Surrogate-model predictions

Formula  Space group  Case  Method  Remark  Result
cubic Sc2O3  -  beryllium at an interstitial site paired with a scandium self-interstitial (Be(i)–Sc(i))  surrogate hybrid DFT (HSE06)  -  binding energy E_b (> 0 is attractive) for (Be(i)–Sc(i)) (q = -1) from Be(i) (q = 0) + Sc(i) (q = -1) 1.5 eV
hexagonal La2O3  P-3m1  F on O's site next to Fe on La's site  surrogate hybrid DFT (HSE06)  -  binding energy E_b (> 0 is attractive) for (F(O)–Fe(La)) (q = +3) from F(O) (q = +1) + Fe(La) (q = +2) -0.02 eV
corundum (Al2O3)  -  silver atom occupying an aluminum lattice site paired with a nitrogen atom occupying an oxygen lattice site (Ag(Al)–N(O))  estimated hybrid DFT (HSE06)  -  binding energy E_b (> 0 is attractive) for (Ag(Al)–N(O)) (q = +2) from Ag(Al) (q = 0) + N(O) (q = +2) 3.06 eV
zircon-type ZrSiO4  -  Te(i) diffusion, charge state 0  surrogate DFT (r2SCAN)  -  migration barrier 0.25 eV
ceria (CeO2)  Fm-3m  Hf on Ce's site next to interstitial Cu  ML-predicted hybrid DFT (HSE06)  shallow levels aren't counted  trap level E_t − E_v (2+/+) 1.87 eV
beta-Si3N4  #176  tin atom occupying a silicon lattice site paired with a zinc atom occupying a silicon lattice site (Sn(Si)–Zn(Si))  surrogate hybrid DFT (HSE06)  shallow levels aren't counted  trap level E_t − E_v (2-/4-) 4.99 eV
zircon-type HfSiO4  -  zirconium atom occupying a hafnium lattice site paired with a silicon monovacancy (Zr(Hf)–V(Si))  ML-hybrid DFT (HSE06)  -  binding energy E_b (> 0 is attractive) for (Zr(Hf)–V(Si)) (q = +2) from Zr(Hf) (q = 0) + V(Si) (q = +2) -0.08 eV
β-Ga2O3  -  fluorine atom occupying an oxygen lattice site paired with cobalt at an interstitial site (F(O)–Co(i))  estimated hybrid DFT (HSE06)  shallow levels aren't counted  trap level E_t − E_v (3+/2+) 2.07 eV
tetragonal rutile SnO2  -  beryllium atom occupying a tin lattice site paired with a tin monovacancy (Be(Sn)–V(Sn))  ML-predicted hybrid DFT (HSE06)  -  binding energy E_b (> 0 is attractive) for (Be(Sn)–V(Sn)) (q = +1) from Be(Sn) (q = +1) + V(Sn) (q = 0) 1.97 eV
C  #227  substitutional beryllium paired with oxygen at an interstitial site (Be(C)–O(i))  ML-hybrid DFT (HSE06)  -  binding energy E_b (> 0 is attractive) for neutral pair from neutral constituents 3.89 eV
wurtzite AlN  -  zinc atom occupying an aluminum lattice site paired with a zinc atom occupying an aluminum lattice site (Zn(Al)–Zn(Al))  ML-hybrid DFT (HSE06)  shallow levels aren't counted  trap depth E_c − E_t (-/2-) 3.84 eV
alpha-quartz SiO2  P3221  F on O's site next to interstitial Cu  ML-estimated hybrid DFT (HSE06)  shallow levels aren't counted  trap level E_t − E_v (3+/2+) 0.61 eV
wurtzite BeO  -  oxygen-vacancy-assisted migration of oxygen-site bromine, charge state +3  ML-predicted hybrid DFT (HSE06)  -  migration barrier 3.34 eV
4H-SiC  -  carbon-vacancy-assisted migration of carbon-site hafnium, charge state -1  ML-predicted hybrid DFT (HSE06)  -  migration barrier 4.44 eV
tetragonal SrTiO3  I4/mcm  Fe on Ti's site next to Fe on Ti's site  estimated hybrid DFT (HSE06)  -  binding energy E_b (> 0 is attractive) for neutral pair from neutral constituents 0.24 eV
baddeleyite-type HfO2  -  arsenic atom occupying a hafnium lattice site paired with a titanium atom occupying a hafnium lattice site (As(Hf)–Ti(Hf))  surrogate hybrid DFT (HSE06)  shallow levels aren't counted  trap level E_t − E_v (-/2-) 3.93 eV
2H-WSe2  -  boron atom occupying a tungsten lattice site paired with a magnesium atom occupying a tungsten lattice site (B(W)–Mg(W))  ML-estimated hybrid DFT (HSE06)  -  binding energy E_b (> 0 is attractive) for Fermi energy at mid-gap 0.34 eV
zinc-blende InP  F-43m  Cu on In's site next to Sc on In's site  ML-estimated hybrid DFT (HSE06)  -  binding energy E_b (> 0 is attractive) for (Cu(In)–Sc(In)) (q = -2) from Cu(In) (q = -2) + Sc(In) (q = 0) -0.02 eV
cuprite (Cu2O)  -  chlorine atom occupying an oxygen lattice site paired with a hafnium atom occupying a copper lattice site (Cl(O)–Hf(Cu))  ML-predicted hybrid DFT (HSE06)  -  binding energy E_b (> 0 is attractive) for (Cl(O)–Hf(Cu)) (q = +2) from Cl(O) (q = +1) + Hf(Cu) (q = +1) -0.58 eV
monoclinic ZrO2  -  niobium atom occupying a zirconium lattice site paired with a titanium atom occupying a zirconium lattice site (Nb(Zr)–Ti(Zr))  ML-estimated hybrid DFT (HSE06)  -  binding energy E_b (> 0 is attractive) for Fermi energy at mid-gap 0.09 eV
InGaZnO4  #10  niobium atom occupying an indium lattice site paired with antisite zinc on the gallium sublattice (Nb(In)–Zn(Ga)), compositionally ordered alloy  ML-hybrid DFT (HSE06)  -  binding energy E_b (> 0 is attractive) for (Nb(In)–Zn(Ga)) (q = +2) from Nb(In) (q = +2) + Zn(Ga) (q = 0) 0.14 eV
cubic GaAs  -  niobium atom occupying a gallium lattice site paired with a tellurium atom occupying an arsenic lattice site (Nb(Ga)–Te(As))  surrogate hybrid DFT (HSE06)  shallow levels aren't counted  trap level E_t − E_v (2+/+) 0.2 eV
c-Si  -  substitutional chlorine paired with substitutional platinum (Cl(Si)–Pt(Si))  ML-predicted hybrid DFT (HSE06)  -  binding energy E_b (> 0 is attractive) for (Cl(Si)–Pt(Si)) (q = 0) from Cl(Si) (q = +1) + Pt(Si) (q = -1) 1.96 eV
zincblende ZnSe  -  Zr(i) diffusion, charge state +2  ML-estimated DFT (r2SCAN)  -  migration barrier 1.39 eV
wurtzite GaN  #186  gallium monovacancy paired with nickel at an interstitial site (V(Ga)–Ni(i))  ML-estimated hybrid DFT (HSE06)  shallow levels aren't counted  trap level E_t − E_v (-/2-) 2.66 eV
zincblende Si0.5Ge0.5  -  arsenic atom occupying a silicon lattice site paired with carbon at an interstitial site (As(Si)–C(i)), compositionally ordered alloy  ML-predicted hybrid DFT (HSE06)  -  binding energy E_b (> 0 is attractive) for (As(Si)–C(i)) (q = -1) from As(Si) (q = +1) + C(i) (q = -2) 0.97 eV
MgO  Fm-3m  C on Mg's site next to Na on Mg's site  surrogate hybrid DFT (HSE06)  shallow levels aren't counted  trap level E_t − E_v (2-/3-) 6.05 eV
wurtzite ZnO  -  carbon at an interstitial site paired with a zinc self-interstitial (C(i)–Zn(i))  ML-predicted hybrid DFT (HSE06)  -  binding energy E_b (> 0 is attractive) for (C(i)–Zn(i)) (q = +3) from C(i) (q = +1) + Zn(i) (q = +2) -0.65 eV
ordered Hf0.5Zr0.5O2  #7  beryllium atom occupying a hafnium lattice site paired with a lithium atom occupying a hafnium lattice site (Be(Hf)–Li(Hf)), compositionally ordered alloy  surrogate hybrid DFT (HSE06)  -  binding energy E_b (> 0 is attractive) for (Be(Hf)–Li(Hf)) (q = -3) from Be(Hf) (q = -2) + Li(Hf) (q = -1) 0.86 eV
h-BN  -  gallium atom occupying a boron lattice site paired with a magnesium atom occupying a boron lattice site (Ga(B)–Mg(B))  ML-estimated hybrid DFT (HSE06)  shallow levels aren't counted  trap level E_t − E_v (+/0) 1.29 eV
fluorite-type NiSi2  -  silicon-vacancy-assisted migration of silicon-site germanium  ML-estimated DFT (r2SCAN)  -  migration barrier 1.58 eV
rutile TiO2  P42/mnm  Ca on Ti's site next to Sn on Ti's site  surrogate hybrid DFT (HSE06)  -  binding energy E_b (> 0 is attractive) for (Ca(Ti)–Sn(Ti)) (q = 0) from Ca(Ti) (q = 0) + Sn(Ti) (q = 0) 0.04 eV